HfMgNiF8 [F-43m] by ML-r2SCAN+U+rVV10 -> effective mass of holes 18 m_0
Zr2Si on F-terminated diamond(001) by ML-r2SCAN with HSE06 band edges (remark: this method failed a lab check) -> Schottky barrier height for electrons 0.4 eV
Sr4VH6NO12 [P1, No. 1] by ML-r2SCAN -> static k value 9
InAs/Al0.6875Ga0.3125As0.125Sb0.875 heterojunction, coherently strained to (001)-oriented GaP by ML-HSE06 + spin-orbit coupling (remark: this method failed a lab check) -> Ec(Al0.6875Ga0.3125As0.125Sb0.875) - Ec(InAs) 0.4 eV
Y2Se3 [Fddd, No. 70], F at the Se position by ML-DD-RSH-CAM (remark: further charges may be stable) -> ε(+1/0) − Ev 2.4 eV
ScF3(110) on top of GaP(110) by ML-r2SCAN+rVV10 (remark: this method failed a lab check) -> work of separation 1.0 J/m²
In0.0625Al0.125Ga0.8125As0.875Sb0.125/InAlP (In fraction 0.6875) heterojunction, coherently strained to (001)-oriented AlAs0.5625P0.4375 by ML-HSE06 + spin-orbit coupling (remark: this method failed a lab check) -> Ec(In0.6875Al0.3125P) - Ec(In0.0625Al0.125Ga0.8125As0.875Sb0.125) 0.1 eV
Pt(100)/PdSe2 monolayer by ML-r2SCAN+rVV10 -> rigid work of separation 2.3 J/m²
VTlNiO4 [Pnma, No. 62] by ML-r2SCAN -> modulus of elasticity in shear 29 GPa
FeRu4(121) surface [I4/m, No. 87] by ML-r2SCAN -> WF 4.9 eV
Fm-3m TiN(100) on Fd-3m YIr2(110) by ML-r2SCAN+rVV10 (remark: this method failed a lab check) -> work of separation 2.6 J/m²
FeCr(AlO3)2 [R-3, No. 148] by ML-PBEsol+U -> static k value 14
YSc2 [I4/mmm], Sc and Y on each other's sites, charge: 0 by ML-r2SCAN -> energy cost of swapping two nearby atoms 0.2 eV
a-Si2Ta2O9/Ge heterojunction by ML-r2SCAN with hybrid band edges (remark: a learned potential made the glass; this method failed a lab check) -> conduction-band offset ΔEc (Si2Ta2O9 relative to Ge) 2.2 eV
W4C3 [R-3m, No. 166] by ML-r2SCAN -> free-carrier plasma frequency 5.3 eV
Gd7YCu15 [R3m, No. 160] by ML-PBEsol -> electron-phonon resistivity at 300 K 65 μΩ·cm